Neither calculated nor measured, every value below is a machine-learned model's estimate of what the named method would find. Some random noise has been added.

In ML-HSE06, the pair binding strength (energy by which the neutral pair lies below its separate neutral constituents) associated with a pair of adjacent defects in rock-salt MgO comprising the Se-on-O substitution and substitutional As on the O site is -0.4 eV.
In the case of C at an interstitial site and interstitial S side by side in bulk 2H-MoS2 (remark: all defects neutral), the binding energy from ML-HSE06 is 0.4 eV.
We consider Sn at a site normally held by Zn adjacent to one Te atom in place of a host Se atom in zinc-blende ZnSe, for which the ML-HSE06 binding energy (drop in energy from two distant neutral defects to one neutral pair) is about 0.80 eV.
[ML-HSE06] The neutral-state binding energy for N at a site normally held by O and Na on the Hf sublattice side by side in polar orthorhombic HfO2 is about 1.68 eV.
At the ML-HSE06 level, the pairing energy (isolated neutral defects minus neutral pair, positive if bound) for an extra Co atom between lattice sites and one N atom in place of a host O atom in adjacent positions in the ZnO (P63mc) lattice is 2.69 eV.
For a complex of an extra Ni atom between lattice sites and a single Si atom replacing O at nearest-neighbour separation in rutile TiO2, we find the ML-HSE06 pair dissociation energy (energy needed to split the neutral pair into isolated neutral defects) to be 1.6 eV.
Our ML-HSE06 estimate of the binding energy (separated minus paired, all defects neutral) for Sb occupying one Zn site immediately neighbouring Te on the Se sublattice in zinc-blende ZnSe is 1.16 eV.
Based on ML-HSE06, the pair binding energy (energy of the isolated neutral defects minus that of the neutral pair) for an extra O atom on the monolayer and Te occupying one S site on neighbouring sites in monolayer WS2 is estimated at 0.1 eV.
The association energy (energy released on pairing, with all species neutral) that ML-HSE06 assigns to one Pd atom in place of a host Ti atom in the first coordination shell of an interstitial N atom in anatase TiO2 is 1.2 eV.
Within ML-HSE06, the pair stabilization energy (energy saved by combining two neutral defects into a neutral complex) for P substituting for S next to a vacancy on the W sublattice in bulk 2H-WS2 comes to about 0.5 eV.
In the case of a single Ta atom replacing B and Ge at a site normally held by B in adjacent positions in the bulk hexagonal BN lattice, the neutral complex binding energy from ML-HSE06 is 1.61 eV.
Result for C at a site normally held by Hf adjacent to a single Hf vacancy in HfO2 (Pca21), ML-HSE06 level, pair dissociation energy (energy needed to split the neutral pair into isolated neutral defects): 0.83 eV.
